A fitted model's guesses for possibly hypothetical materials.

When Pd1 Ta1 Zn2 in P4/mmm is calculated with ML-DFT (r2SCAN), the ħω_p is 5.66 eV. We ran ML-r2SCAN+rVV10 with HSE06 band edges on cubic LaPd₃(100)/orthorhombic ScAlO₃(100) (remark: this method failed a lab check) and found that its electron barrier height is 2.54 eV. When Mg14 Sn1 Te16 in Imm2 is calculated with ML-DFT (r2SCAN), the G is 12.7 GPa. We ran ML-DFT (r2SCAN) on Lu2 Mg1 O6 Pb1 in R3 and found that its estimated energy gap is 2.40 eV. When a film of cubic RbCl(110) on monoclinic Ga₄GeO₈(001) is calculated with ML-r2SCAN+rVV10 with HSE06 band edges, the E_v(RbCl) - E_v(Ga₄GeO₈) is 0.30 eV. When Cr2 Ir9 Re1 in P4/mmm is calculated with ML-DFT (r2SCAN), the ħω_p is 5.79 eV. When Al1 As2 O8 Ta1 in Pmc2₁ is calculated with ML-DFT (r2SCAN), the high-frequency dielectric constant is 3.43. We ran ML-r2SCAN with HSE06 band edges on interstitial O in lanthanum gallium garnet (La₃Ga₅O₁₂) in Ia-3d (remark: further charges may be stable) and found that its donor level (+1/0) above E_v is 1.10 eV. When In₀.₅Ga₀.₅P₀.₉₃₇₅Sb₀.₀₆₂₅/Ge, strained to GaAs (001) is calculated with ML-HSE06 + spin-orbit coupling (remark: this method failed a lab check), the E_v(In₀.₅Ga₀.₅P₀.₉₃₇₅Sb₀.₀₆₂₅) - E_v(Ge) is -0.75 eV. We ran ML-DFT (r2SCAN) on ordered Rb₂Na₀.₇₅Li₀.₂₅LuF₆ in P1 and found that its estimated energy gap is 6.44 eV. We ran ML-r2SCAN+rVV10 on Mn2 Ta1 Te6 in C2/m and found that its E_f is -0.38 eV per atom. When Cd2 Ir5 Si7 Sn1 in Amm2 is calculated with ML-DFT (r2SCAN), the compression modulus is 165 GPa.